Estimates from a network trained on simulations for possibly hypothetical materials (not first-principles results).

[ML-r2SCAN] PtGa3Sc3Ba2F (Pmm2, no. 25): reflectivity at 633 nm = 49.6 %
[ML-r2SCAN] Sc3NbGa8 (R3m): average interband ε₂ between 800 and 2500 nm = 38.5
[ML-r2SCAN] PdGa4O7 (C2/m, no. 12): estimated minimum direct band gap = 1.16 eV
[ML-r²SCAN + spin-orbit coupling] Sn6ThRb8O24 (P-1, no. 2): conduction band spin-splitting energy = 0.0 meV
[ML-r²SCAN+rVV10] Hg7Rb2S8 (C222, no. 21): gap to the next-higher conduction band = 0.97 eV
[ML-r²SCAN+U+rVV10] ZrNiRbF7 (Cmcm, no. 63): volume per atom = 14.4 Å3/atom
[ML-r²SCAN+rVV10] GaCoS3 (R3m, no. 160): ∂E_g/∂p = -34 meV/GPa
[ML-r2SCAN] Y2MgAl3Sn3 (P-1): crystallographic density D_x = 5.15 g/cm^3